Estimates, from a fitted model

ML-estimated formation enthalpy [eV/at.]:
GeBi6Se10 -0.31
monoclinic zirconium tetraiodide (P2/c, No. 13) -1.01
arsenic pentachloride -0.59
Pm-3m HfAlZn2 -0.41
FeBrO -1.25
LiCl0.9Br0.1 -2.09
HoBrO -3.29
kieserite-type CoH2SeO5 -1.05
Hg4Be2Li2Te7 -0.42
cesium tellurate -1.65
Cs2GeBr6 -1.38
silicon monoselenide -0.43
InCuRu2 0.03
Fe1.31Sb0.69O4 -1.64
Tc2Te7 -0.18
InSm7Ba3Te12Se3 -1.72